Formula & Method & Remark & Work of separation [J/m²] \\
\hline
lithium (110)/β-YF3-structured yttrium fluoride (111) & ML-r²SCAN+rVV10 & this method failed a lab check & 0.80 \\
nickel monoaluminide (110)/germanium dioxide (101) (rutile type) & ML-r²SCAN+rVV10 & this method failed a lab check & 1.93 \\
CuPd (110)/monazite-structured lanthanum phosphate (001) & ML-r²SCAN+rVV10 & this method failed a lab check & 0.84 \\
platinum (111)/aluminium diboride-structured magnesium diboride (10−11) & ML-r²SCAN+rVV10 & this method failed a lab check & 4.10 \\
CuAu (101)/MnP-structured platinum silicide (111) & ML-r²SCAN+rVV10 & this method failed a lab check & 2.44 \\
titanium aluminide (101)/Zr-terminated aluminium diboride-structured zirconium diboride (0001) & ML-r²SCAN+rVV10 & this method failed a lab check & 3.87 \\
CuPd (110)/A-type sesquioxide-structured lanthanum oxide (0001) & ML-r²SCAN+rVV10 & this method failed a lab check & 1.23 \\
lanthanum (111)/FeB-structured titanium monoboride (210) & ML-r²SCAN+rVV10 & this method failed a lab check & 2.78 \\
lanthanum (111)/Mo-terminated tungsten carbide-structured molybdenum monocarbide (0001) & ML-r²SCAN+rVV10 & this method failed a lab check & 2.90 \\
CuPd (110)/silicon nitride (0001) (β-silicon nitride type) & ML-r²SCAN+rVV10 & this method failed a lab check & 2.05 \\
Ni(001) on Al-ended Ti2AlN(0001) (211 MAX structure) & ML-r²SCAN+rVV10 & this method failed a lab check & 4.66 \\
nickel (001)/Si-terminated A15-structured trimolybdenum silicide (110) & ML-r²SCAN+rVV10 & this method failed a lab check & 4.33 \\
TiN(001) on KBr(110) (rock salt structure) & ML-r²SCAN+rVV10 & this method failed a lab check & 0.36 \\
scandium trialuminide (111)/titanium dioxide (001) (brookite type) & ML-r²SCAN+rVV10 & this method failed a lab check & 1.46 \\
niobium (110)/paratellurite-structured tellurium dioxide (100) & ML-r²SCAN+rVV10 & this method failed a lab check & 5.01 \\
CuAu (101)/Ti-terminated 211 MAX-structured Ti2AlN (0001) & ML-r²SCAN+rVV10 & this method failed a lab check & 4.30 \\
Bi(0001) on Mo-ended Mo3Si(001) (A15 structure) & ML-r²SCAN+rVV10 & this method failed a lab check & 1.71 \\
vanadium (110)/Sc-terminated aluminium diboride-structured scandium diboride (11−21) & ML-r²SCAN+rVV10 & this method failed a lab check & 3.26 \\
lead (001)/Si-terminated FeSi-structured cobalt monosilicide (111) & ML-r²SCAN+rVV10 & this method failed a lab check & 1.62 \\
nickel (001)/Ti-terminated 211 MAX-structured Ti2AlN (0001) & ML-r²SCAN+rVV10 & this method failed a lab check & 5.79 \\
aluminum (111)/B-type pentoxide-structured niobium pentoxide (100) & ML-r²SCAN+rVV10 & this method failed a lab check & 1.25 \\
gold (001)/Ca-terminated orthorhombic perovskite-structured calcium stannate (010) & ML-r²SCAN+rVV10 & this method failed a lab check & 0.85 \\
tungsten (110)/titanium disilicide (001) (C54 type) & ML-r²SCAN+rVV10 & this method failed a lab check & 4.81 \\
Os(0001) on Ti-ended Ti2AlN(0001) (211 MAX structure) & ML-r²SCAN+rVV10 & this method failed a lab check & 6.34 \\
potassium (110)/rock salt-structured niobium nitride (001) & ML-r²SCAN+rVV10 & this method failed a lab check & 0.55 \\
scandium (0001)/rock salt-structured sodium fluoride (001) & ML-r²SCAN+rVV10 & this method failed a lab check & 0.56 \\
platinum (111)/lithium metasilicate-structured lithium metasilicate (100) & ML-r²SCAN+rVV10 & this method failed a lab check & 0.61 \\
strontium (001)/wurtzite-structured aluminum nitride (10−10) & ML-r²SCAN+rVV10 & this method failed a lab check & 1.36 \\
silver (111)/CrB-structured niobium monoboride (111) & ML-r²SCAN+rVV10 & this method failed a lab check & 2.50 \\
molybdenum (110)/TaN-terminated ε-Fe2N-structured ditantalum nitride (−12−11) & ML-r²SCAN+rVV10 & this method failed a lab check & 4.68 \\
Ni(111) on Mo-ended MoC(0001) (tungsten carbide structure) & ML-r²SCAN+rVV10 & this method failed a lab check & 5.02 \\
osmium (0001)/rhombohedral MoB2-structured molybdenum diboride (01−12) & ML-r²SCAN+rVV10 & this method failed a lab check & 4.24 \\